| Formula | Symmetry | System | Functional | Remark | Result |
|---|---|---|---|---|---|
| PtC10P2H8Cl2F2 | P-1 | - | ML-r²SCAN with spin–orbit coupling | - | valence-band spin splitting 0.00 meV |
| HfGe2N4 | P2/m | - | ML-r²SCAN shifted to the HSE06 gap | - | Abbe number Vd 20.8 |
| intermetallic MgCo4Ga11 | P2/m | - | ML-r2SCAN meta-GGA | - | CIELAB lightness 75.1 |
| In8Np2S8Se4Zn | Cm | - | ML-r²SCAN+rVV10 | - | ρ 5.56 g/cm³ |
| strontium nickel antimonide Sr6NiSb2 | P-62m | - | ML-r²SCAN+rVV10 | - | magnetic moment per atom 0.001 Bohr magnetons per atom |
| CoPd6Te2 | Fmmm | - | ML-r2SCAN meta-GGA | - | ρ 10.5 g/cm³ |
| Ba4CCd2Ir5O12Tl | P-1 | - | an ML model of an independent-particle absorption spectrum (r²SCAN, shifted to HSE06's gap) | - | refractive-index anisotropy at 589 nm 0.52 |
| Al2Na3O11P3S | R-3m | temp. 300 K | ML-r2SCAN meta-GGA | - | heat-capacity-weighted relative anharmonic linewidth (% of phonon frequency) 3.64 |
| calcium titanate (001)–lead(111) interface | - | - | ML-r²SCAN+rVV10 | this method failed a lab check | contact angle θ 90 degrees |
| indium niobate (11-1) [P2/c]/beryllium oxide (10-10) [P63mc] | - | - | ML-r²SCAN+rVV10 | - | interface dipole -0.29 eV |
| intermetallic AgMg4Ga5 | P4/nmm | - | ML-r2SCAN meta-GGA | - | unscreened Drude plasma energy 8.35 eV |
| intermetallic HfInAl4 | C2/m | - | ML-r2SCAN meta-GGA | - | resistivity–mean free path product along the best axis 12.1 ×10⁻¹⁶ Ω m² |
| vanadium manganese phosphide V5Mn4P4 | P2/m | - | ML-r2SCAN meta-GGA | - | modulus of hydrostatic compression 143 GPa |
| rubidium sodium vanadium oxide RbNaV2O6 | C2/c | temp. 300 K | ML-r2SCAN meta-GGA | - | lattice thermal diffusivity αL 0.86 mm²/s |
| intermetallic Mg2Pd3Zn2 | Cmmm | - | ML-r2SCAN meta-GGA | - | imaginary dielectric function ε2(633 nm) 9.5 |
| intermetallic In3Au2Pt | P4/mmm | - | ML-r2SCAN meta-GGA | - | spectral reflectance R(λ) at 633 nm 78.1 % |
| Cu3S21SiSn2Y9 | P1 | - | ML-r2SCAN meta-GGA | - | largest electromechanical coupling k_t² 14.27 % |
| CdGeLi8S8Se2V3 | Cc | - | ML-r2SCAN meta-GGA | - | largest electromechanical coupling k_t² 0.78 % |
| amorphous HfO2–La2O3–Sc2O3 (57.1 mol% HfO2, 26.4 mol% La2O3, 16.4 mol% Sc2O3) | - | - | ML-r²SCAN with HSE06's shift | a learned potential made the glass; this method failed a lab check | index of refraction at 633 nm 2.071 |
| CaHf2Nb2Nd2O15Ti | P1 | - | ML-r2SCAN meta-GGA | - | transverse wave speed cT 3.50 km s⁻¹ |
| intermetallic CaCr2Sn9 | I41/amd | - | ML-r2SCAN meta-GGA | - | root mean square (RMS) electron velocity on the Fermi surface 3.89 ×10⁵ m/s |
| C8H16Ge2N8Zn | C2/m | - | ML-r²SCAN and r²SCAN+rVV10 | - | lattice contribution to the static dielectric constant 0.90 |
| palladium sulfide PdS2 | C2/c | - | ML-r2SCAN meta-GGA | - | density-of-states mass md* for holes 1.71 m_e |
| LiLu4O5S2 | P21/c | - | ML-r2SCAN meta-GGA | - | modulus of hydrostatic compression 97 GPa |
| Cs7NaSb8O16 | R-3c | - | ML-r2SCAN meta-GGA | - | maximum phonon wavenumber 752 1/cm |
| Rb2PdF11 | Ibam | - | ML-r2SCAN meta-GGA | - | density-of-states mass md* for holes 13.5 m_e |
| vanadium gallium germanide VGaGe | Fdd2 | - | ML-r2SCAN meta-GGA | - | largest phonon band gap 0 1/cm |
| intermetallic Ni3Zn | Cm | - | ML-r2SCAN meta-GGA | - | longitudinal sound velocity vL 5.71 km s⁻¹ |
| Zr8Pd2Ge3 | Cmmm | - | ML-r2SCAN meta-GGA | - | ε2^inter(5 eV) 9.9 |
| mercury cadmium telluride HgCd3Te4 | P-43m | lithium on the cadmium site (LiCd) | ML-HSE06 hybrid DFT | further charges may be stable | E_CBM - E(0/-1) 1.08 eV |
| Fd-3m NdPt2(110) on P-4m2 Ga2AsP(001) [zincblende (100)] | - | - | ML-r²SCAN+rVV10 with HSE06 band edges | this method failed a lab check; 4f levels left out | hole Schottky barrier 0.75 eV |
| iridium germanide Ir9Ge | R32 | - | ML-r2SCAN meta-GGA | - | min(E_non-FM) − EFM 3 meV per magnetic atom |